* RhAcGe₃(110) [I4mm, tetragonal]: ML-r2SCAN work function 3.8 eV
* RuCo₇Mn₈Sc₁₆(111) [P4/mmm, tetragonal]: ML-r2SCAN work function 3.4 eV
* Zr4Co2S [Fd-3m], (100) surface: ML-r2SCAN work function 3.5 eV
* Al₃Ca₇N₂(131) [Cmmm, orthorhombic]: ML-r2SCAN work function 2.9 eV
* Zr₄ZnC₅(0001) [R3̄m, rhombohedral]: ML-r2SCAN work function 4.4 eV
* SnPt₂(111) [Fm3̄m, cubic]: ML-r2SCAN work function 4.9 eV
* AlPtNi₂(001) [P4/mmm, tetragonal]: ML-r2SCAN work function 4.6 eV
* Fe₄LuGe₂(110) [Pnnm, orthorhombic]: ML-LDA work function 3.9 eV
* Ca₂LiB₄(100) [I4/mmm, tetragonal]: ML-r2SCAN work function 2.8 eV
* Ni₃₁Nb(001) [I4/mmm, tetragonal]: ML-r2SCAN work function 4.7 eV
* Nb6RuAl [Pm-3], (211) surface: ML-r2SCAN work function 3.9 eV
* PdLa₆I₈(112̄6) [R3̄, rhombohedral]: ML-r²SCAN+rVV10 work function 3.1 eV
* Ga2Sn3B6Rh9 [P-43m], (100) surface: ML-PBEsol work function 4.6 eV
* V4Al [C2/m], (100) surface: ML-r2SCAN work function 4.0 eV
* Ir₃B₇(111) [Im3̄m, cubic]: ML-r2SCAN work function 5.1 eV
* CoV₁₅C₈(107) [I4/mmm, tetragonal]: ML-r2SCAN work function 4.1 eV
* YMo(100) [Pnma, orthorhombic]: ML-r2SCAN work function 2.8 eV
* Ti2Bi3 [P4/m], (121) surface: ML-r2SCAN work function 4.2 eV
* OsZr₆Sb₂(101̄0) [P6̄2m, hexagonal]: ML-r2SCAN work function 3.8 eV
* Al₅Ge₃Si(101̄0) [P6₃/mcm, hexagonal]: ML-r2SCAN work function 4.4 eV
* Ti4Si [P-1], (110) surface: ML-r2SCAN work function 3.6 eV
* Rh₉WTa₂(100) [P4/mmm, tetragonal]: ML-r2SCAN work function 4.4 eV
* Ni₃Ta₅(411) [I4/mcm, tetragonal]: ML-r2SCAN work function 4.2 eV
* Zn₂W₂Pt(103) [I4/mmm, tetragonal]: ML-r2SCAN work function 4.6 eV